Neural-network predictions for possibly hypothetical materials (not simulated directly)

YLuIn2Hg2 (space group P-3m1); ML-r2SCAN; bare plasma frequency ω$_{pl}$: 4.42 eV
BaBiAs (space group C2/m, #12); ML-r2SCAN+rVV10; bare plasma frequency ω$_{pl}$: 2.45 eV
Mg$_{3}$Cu$_{2}$Pt (space group P$\bar{3}$m1, #164); ML-r2SCAN; bare plasma frequency ω$_{pl}$: 7.24 eV
ScB (space group I4$_{1}$/amd, #141); ML-r2SCAN; bare plasma frequency ω$_{pl}$: 3.44 eV
Ti2Co3Zn (space group P4/mmm); ML-r2SCAN; bare plasma frequency ω$_{pl}$: 3.24 eV
V$_{5}$CrGa$_{6}$ (space group Cmmm, #65); ML-r2SCAN; bare plasma frequency ω$_{pl}$: 3.02 eV
TiPd$_{4}$Pt$_{2}$ (space group I4/mmm, #139); ML-r2SCAN; bare plasma frequency ω$_{pl}$: 4.50 eV
Ti$_{18}$Ir$_{3}$Pt$_{4}$Au$_{2}$ (space group P2$_{1}$, #4); ML-r2SCAN; bare plasma frequency ω$_{pl}$: 1.96 eV
In$_{7}$GeO$_{12}$ (space group R$\bar{3}$, #148); ML-r2SCAN; intraband plasma energy at the r2SCAN level: 3.22 eV
CaZr$_{2}$Zn$_{9}$ (space group R$\bar{3}$m, #166); ML-r2SCAN; bare plasma frequency ω$_{pl}$: 3.80 eV
Zr$_{2}$CoRu (space group Fm$\bar{3}$m, #225); ML-r2SCAN; bare plasma frequency ω$_{pl}$: 4.33 eV
KGa$_{4}$ (space group P2$_{1}$/m, #11); ML-r2SCAN; bare plasma frequency ω$_{pl}$: 3.59 eV
Ag5GeTe6 (space group C2/m); ML-r2SCAN+rVV10; bare plasma frequency ω$_{pl}$: 4.29 eV
TbTiGa4Pt5 (space group P31m); ML-r2SCAN; bare plasma frequency ω$_{pl}$: 3.53 eV
Mg$_{12}$Pt$_{5}$Ta$_{2}$ (space group C2/m, #12); ML-r2SCAN; bare plasma frequency ω$_{pl}$: 2.96 eV
MgSc$_{2}$Zn$_{14}$Ag$_{3}$ (space group Pm, #6); ML-r2SCAN; bare plasma frequency ω$_{pl}$: 4.21 eV
Sc$_{5}$K$_{5}$As$_{6}$ (space group Amm2, #38); ML-r2SCAN; bare plasma frequency ω$_{pl}$: 1.02 eV
CuTe (space group P1); ML-r2SCAN; bare plasma frequency ω$_{pl}$: 3.27 eV
Sr$_{12}$Zn$_{3}$Ge (space group Pmm2, #25); ML-r2SCAN; bare plasma frequency ω$_{pl}$: 1.55 eV
CoSn$_{3}$ (space group P2$_{1}$/m, #11); ML-r2SCAN; bare plasma frequency ω$_{pl}$: 3.59 eV
Sr$_{3}$Si$_{5}$ (space group P$\bar{6}$2c, #190); ML-r2SCAN; bare plasma frequency ω$_{pl}$: 2.10 eV
Cr$_{6}$OGe (space group P2, #3); ML-r2SCAN; bare plasma frequency ω$_{pl}$: 1.53 eV
LaCo$_{2}$Al (space group Pmma, #51); ML-r2SCAN; bare plasma frequency ω$_{pl}$: 2.69 eV
Y$_{2}$HfSc$_{2}$Ni$_{2}$Ag$_{2}$ (space group Pmc2$_{1}$, #26); ML-r2SCAN; bare plasma frequency ω$_{pl}$: 2.33 eV
NbNi3Se5 (space group P-3); ML-r2SCAN+rVV10; bare plasma frequency ω$_{pl}$: 1.80 eV
La3Y13Mg2AlCu19 (space group R-3m); ML-r2SCAN; bare plasma frequency ω$_{pl}$: 2.92 eV
Th5Al3 (space group I4/mcm); ML-r2SCAN; bare plasma frequency ω$_{pl}$: 2.81 eV
Ni$_{2}$Pt$_{6}$Ge (space group C2/m, #12); ML-r2SCAN; bare plasma frequency ω$_{pl}$: 3.85 eV
Ag$_{6}$Au$_{2}$Ga (space group C2/m, #12); ML-r2SCAN; bare plasma frequency ω$_{pl}$: 6.89 eV
Ti3AlIn3Ni9 (space group Pm); ML-r2SCAN; bare plasma frequency ω$_{pl}$: 2.52 eV
SrZn$_{5}$Sb$_{3}$ (space group Cmcm, #63); ML-r2SCAN; bare plasma frequency ω$_{pl}$: 2.89 eV
La$_{2}$Pd$_{4}$GaP$_{3}$ (space group P$\bar{4}$m2, #115); ML-r2SCAN; bare plasma frequency ω$_{pl}$: 3.92 eV